Neural-network predictions.

## Ti$_3$Fe$_8$Sn in R3m, No. 160
ML-DFT-r2SCAN results
shear modulus of elasticity: 89 GPa

## Mg(0001) slab in P6$_3$/mmc, No. 194
ML-RPBE results
RPBE adsorption energy of OH: -1.23 eV

## Mg6ZrSc6PPt in P-4m2
ML-DFT-r2SCAN results
unscreened plasma frequency: 2.42 eV

## C(100) (Fd$\bar{3}$m) on ThRh$_3$(110) (Pm$\bar{3}$m)
ML-r2SCAN+rVV10 results
remark: this method failed a lab check
work per unit area to separate the interface into two free surfaces: 4.87 J/m^2

## amorphous Te$_{43}$Si$_{28}$As$_{16}$Ge$_{13}$
ML-r2SCAN+rVV10 results
remark: a learned potential made the glass
density: 4.52 g/cc

## Au(111)/B-terminated aluminium diboride-type VB$_2$(0001)
ML-r2SCAN+rVV10 results
remark: this method failed a lab check
reversible work per unit area to separate the interface into two free surfaces: 2.31 J/m^2

## SrHo2Te4 in Pnma, Te on Ho's site
ML-DFT-HSE06 results
remark: further charges may be stable; 4f levels left out
E(+1/0) - E$_{VBM}$: 0.51 eV

## ω-Hf, Ag in dilute solid solution
ML-DFT-r2SCAN results
solution energy relative to the elemental solute: 0.46 eV

## HfIn$_3$ in P4/nmm, No. 129
ML-PBEsol + SOC results
intrinsic resistivity at 300 K: 19.1 μΩ·cm

## Ba4YSbO8 in Cmmm
ML-r2SCAN+rVV10 results
shear modulus of elasticity: 53 GPa

## GaSb/In$_{0.625}$Al$_{0.375}$As$_{0.8125}$Sb$_{0.1875}$ heterojunction, pseudomorphic on InAs(110)
ML-HSE06 + SOC results
remark: this method failed a lab check
VBM of the first layer relative to the second layer: 0.60 eV

## RuAl(110)/O-terminated delafossite-type PdCoO$_2$(0001)
ML-r2SCAN+rVV10 results
remark: this method failed a lab check
reversible work per unit area to separate the interface into two free surfaces: 3.48 J/m^2

## LaLuO3 in Pnma
ML-DFT-HSE06 results
optical dielectric constant: 4.07

## VNi2 on β-Ga2O3(001)
ML-r2SCAN with HSE06 band edges results
remark: this method failed a lab check
n-type SBH: 0.20 eV

## Ca$_6$Tl$_9$Mo$_2$As$_3$O$_{22}$ in P6$_3$, No. 173, for T = 300 K
ML-DFT-r2SCAN results
lattice thermal conductivity κ$_{pure}$ of isotopically pure material: 0.52 W/(m·K)

## NbZnSn$_4$Ir$_3$PtAu$_2$ in I$\bar{4}$m2, No. 119
ML-DFT-r2SCAN results
formation energy per atom: -0.32 eV atom⁻¹